Estimated by a model fitted to DFT

ScS(100)/TiGe₂(001) stack; ML-estimated r2SCAN+rVV10; interface separation energy: 1.47 J m-2
NiO(100)/PrSF(001) stack; ML-estimated r2SCAN+rVV10; interface separation energy: 0.79 J m-2
R-3m Bi4Se3(0001) on P63/mmc MnAs(10-10); ML-estimated r2SCAN+rVV10; interface separation energy: 0.54 J m-2
P63/mmc MnTe(10-10) on Pbam Pb3O4(110); ML-estimated r2SCAN+rVV10; interface separation energy: 0.35 J m-2
P4/nmm ThOTe(001) on I-42d ZnSnSb2(100); ML-estimated r2SCAN+rVV10; interface separation energy: 0.18 J m-2
InSe(0001) (P6₃/mmc)/KDyS₂(0001) stack; ML-estimated r2SCAN+rVV10; interface separation energy: 0.23 J m-2
InP(110)/tetragonal ZrO₂(100) stack; ML-estimated r2SCAN+rVV10; interface separation energy: 0.58 J m-2
ScB₂(112̄0)/Tm(101̄0) stack; ML-estimated r2SCAN+rVV10; interface separation energy: 3.86 J m-2